Estimated by a model fitted to DFT

Within surrogate HSE06, a niobium–iron defect pair (Nb<sub>Al</sub>–Fe<sub>Al</sub>) in aluminium nitride (AlN) is found to have a binding energy (positive if they attract) (Fermi level at the valence band's top) of -0.36 eV. Within estimated HSE06, a magnesium–magnesium defect pair (Mg<sub>Sn</sub>–Mg<sub>Sn</sub>) in rutile tin(IV) oxide is found to have a binding energy (positive if they attract) (Mg_Sn(-2) + Mg_Sn(-1) → Mg_Sn–Mg_Sn(-3)) of -0.1 eV. Within ML-estimated HSE06, a copper–chlorine defect pair (Cu<sub>i</sub>–Cl<sub>C</sub>) in carbon (C) in Fd-3m is found to have a binding energy (positive if they attract) (Cl_C(0) + Cu_i(-1) → Cl_C–Cu_i(-1)) of 3.69 eV. A titanium–niobium defect pair (Ti<sub>W</sub>–Nb<sub>W</sub>) in 2H-tungsten(IV) selenide in P6<sub>3</sub>/mmc was studied in estimated HSE06, where its binding energy (positive if they attract) (between neutral defects) equals 0.06 eV.